Estimates from a network trained on simulations (not simulated directly):

According to ML-r²SCAN+rVV10 with HSE06 band edges, CsH (110) (Fm-3m) on Y2O3 (110) (Ia-3) has a valence-band offset (CsH minus Y2O3) of 1.42 eV.
At the ML-r²SCAN+rVV10 with HSE06 band edges level, Xe (100) (Fm-3m) on InGaAs2 (112) (P-4m2) [zincblende (110)] shows a valence-band offset (Xe minus InGaAs2) of -3.27 eV.
According to ML-r²SCAN+rVV10 with HSE06 band edges, CuCl (110) (F-43m) on InOF (111) (Fddd) has a valence-band offset (CuCl minus InOF) of 2.53 eV.
According to ML-r²SCAN+rVV10 with HSE06 band edges, InGaO3 (0001) (P6_3/mmc) on AlP (110) (F-43m) has a valence-band offset (InGaO3 minus AlP) of -2.57 eV.
According to ML-r²SCAN+rVV10 with HSE06 band edges, GaAs (110) (F-43m) on CaCN2 (01-12) (R-3m) has a valence-band offset (GaAs minus CaCN2) of 2.19 eV.
At the ML-r²SCAN+rVV10 with HSE06 band edges level, InSb (110) (F-43m) on CdSe (11-20) (P6_3mc) shows a valence-band offset (InSb minus CdSe) of 1.28 eV.
According to ML-r²SCAN+rVV10 with HSE06 band edges, P3121 AlAsO4(10-12) on Pm-3m TlCl(110) has a valence-band offset (AlAsO4 minus TlCl) of -2.80 eV.
According to ML-r²SCAN+rVV10 with HSE06 band edges, LaCrO3 (110) (Pnma) on Pb3O4 (110) (Pbam) has a valence-band offset (LaCrO3 minus Pb3O4) of -0.17 eV.
According to ML-r²SCAN+rVV10 with HSE06 band edges, KCl (100) (Fm-3m) on La2O3 (0001) (P-3m1), fit 2 has a valence-band offset (KCl minus La2O3) of -1.36 eV.
At the ML-r²SCAN+rVV10 with HSE06 band edges level, KMgF3 (110) (Pm-3m) on CaZnF4 (001) (I4_1/a) shows a valence-band offset (KMgF3 minus CaZnF4) of -0.24 eV.
At the ML-r²SCAN+rVV10 with HSE06 band edges level, Pmc21 AlInN2(010) [wurtzite (10-10)] on I-4 Cu2MgSnS4(100) shows a valence-band offset (AlInN2 minus Cu2MgSnS4) of -1.01 eV.
At the ML-r²SCAN+rVV10 with HSE06 band edges level, AlF3 (11-20) (R-3c) on Mg3P2O8 (011) (P2_1/c), fit 2 shows a valence-band offset (AlF3 minus Mg3P2O8) of -3.56 eV.
According to ML-r²SCAN+rVV10 with HSE06 band edges, SrIn2O4 (100) (Pnma) on MgTe2 (110) (Pa-3) has a valence-band offset (SrIn2O4 minus MgTe2) of -2.38 eV.
At the ML-r²SCAN+rVV10 with HSE06 band edges level, CdS (10-10) (P6_3mc) on LaOBr (001) (P4/nmm) shows a valence-band offset (CdS minus LaOBr) of 1.27 eV.
According to ML-r²SCAN+rVV10 with HSE06 band edges, MgTi2O5 (001) (Cmcm) on Sr2Sn (100) (Pnma) has a valence-band offset (MgTi2O5 minus Sr2Sn) of -4.10 eV.
According to ML-r²SCAN+rVV10 with HSE06 band edges, CsF (100) (Fm-3m) on SrTiO3 (110) (Pm-3m) has a valence-band offset (CsF minus SrTiO3) of -1.69 eV.